Predictions of a model fitted to DFT (not simulated directly).

At the ML model of a dielectric-dependent hybrid+SOC level, a PbHf0.25Ti0.75O3/K0.5Ag0.5Nb0.75Sb0.25O3 heterostructure, strained to KTaO3 (001) (remark: this method failed a lab check) shows a barrier height for holes going from PbHf0.25Ti0.75O3 to K0.5Ag0.5Nb0.75Sb0.25O3 of 0.84 eV.

At the ML model of a dielectric-dependent hybrid+SOC level, a β-(Al0.625Ga0.375)2O3/β-Al0.5In0.25Ga1.25O3 heterostructure, strained to β-Al0.75Ga1.25O3 (001) (remark: this method failed a lab check) shows a barrier height for holes going from β-Al1.25Ga0.75O3 to β-Al0.5In0.25Ga1.25O3 of -0.31 eV.

At the ML model of a dielectric-dependent hybrid+SOC level, a NaTaO3/Ba0.5Pb0.5Hf0.25Ti0.75O3 heterostructure, strained to SrTiO3 (001) (remark: this method failed a lab check) shows a barrier height for holes going from NaTaO3 to Ba0.5Pb0.5Hf0.25Ti0.75O3 of -1.20 eV.

At the ML model of a dielectric-dependent hybrid+SOC level, NaNbO3/Na0.5Ag0.5TaO3 on SrTiO3(001) (remark: this method failed a lab check) shows a barrier height for holes going from NaNbO3 to Na0.5Ag0.5TaO3 of -0.60 eV.

According to an ML model of a dielectric-dependent hybrid+SOC, a Ca0.5Pb0.5GeO3/PbTiO3 heterostructure, strained to NaTa0.5Sb0.5O3 (001) (remark: this method failed a lab check) has a barrier height for holes going from Ca0.5Pb0.5GeO3 to PbTiO3 of -0.36 eV.

At the ML model of a dielectric-dependent hybrid+SOC level, a NaSbO3/SrHf0.25Ti0.75O3 heterostructure, strained to K0.5Na0.5NbO3 (001) (remark: this method failed a lab check) shows a barrier height for holes going from NaSbO3 to SrHf0.25Ti0.75O3 of -0.77 eV.

At the ML model of a dielectric-dependent hybrid+SOC level, a SrHf0.25Ti0.75O3/BaSn0.25Ti0.75O3 heterostructure, strained to YInO3 (001) (remark: this method failed a lab check) shows a barrier height for holes going from SrHf0.25Ti0.75O3 to BaSn0.25Ti0.75O3 of 0.04 eV.

At the ML model of a dielectric-dependent hybrid+SOC level, β-AlGaO3/β-Al0.75In0.25GaO3 on β-Al0.25In0.25Ga1.5O3(010) (remark: this method failed a lab check) shows a barrier height for holes going from β-AlGaO3 to β-Al0.75In0.25GaO3 of -0.01 eV.

At the ML model of a dielectric-dependent hybrid+SOC level, a PbHfO3/BaSnO3 heterostructure, strained to KNbO3 (001) (remark: this method failed a lab check) shows a barrier height for holes going from PbHfO3 to BaSnO3 of 1.35 eV.

According to an ML model of a dielectric-dependent hybrid+SOC, a Sr0.5Pb0.5SnO3/Ba0.5Sr0.5Hf0.5Ge0.5O3 heterostructure, strained to Ba0.5Ca0.5Sn0.75Ti0.25O3 (001) (remark: this method failed a lab check) has a barrier height for holes going from Sr0.5Pb0.5SnO3 to Ba0.5Sr0.5Hf0.5Ge0.5O3 of 0.75 eV.

According to an ML model of a dielectric-dependent hybrid+SOC, Sr0.5Ca0.5Zr0.75Hf0.25O3/BiScO3 on SrTiO3(001) (remark: this method failed a lab check) has a barrier height for holes going from Sr0.5Ca0.5Zr0.75Hf0.25O3 to BiScO3 of -1.43 eV.

At the ML model of a dielectric-dependent hybrid+SOC level, a β-Al1.5In0.25Ga0.25O3/β-Al0.25In0.25Ga1.5O3 heterostructure, strained to β-Ga2O3 (−201) (remark: this method failed a lab check) shows a barrier height for holes going from β-Al1.5In0.25Ga0.25O3 to β-Al0.25In0.25Ga1.5O3 of -0.32 eV.

According to an ML model of a dielectric-dependent hybrid+SOC, a PbHfO3/YGaO3 heterostructure, strained to CaTiO3 (001) (remark: this method failed a lab check) has a barrier height for holes going from PbHfO3 to YGaO3 of 1.22 eV.

According to an ML model of a dielectric-dependent hybrid+SOC, a β-(In0.25Ga0.75)2O3/β-AlGaO3 heterostructure, strained to β-Al0.75Ga1.25O3 (−201) (remark: this method failed a lab check) has a barrier height for holes going from β-In0.5Ga1.5O3 to β-AlGaO3 of 0.58 eV.

At the ML model of a dielectric-dependent hybrid+SOC level, a SrSnO3/NaTaO3 heterostructure, strained to PrScO3 (001) (remark: this method failed a lab check) shows a barrier height for holes going from SrSnO3 to NaTaO3 of -0.50 eV.

At the ML model of a dielectric-dependent hybrid+SOC level, a Sr0.5Ca0.5Hf0.25Sn0.75O3/KTa0.25Nb0.75O3 heterostructure, strained to PbHf0.25Sn0.75O3 (001) (remark: this method failed a lab check) shows a barrier height for holes going from Sr0.5Ca0.5Hf0.25Sn0.75O3 to KTa0.25Nb0.75O3 of -0.76 eV.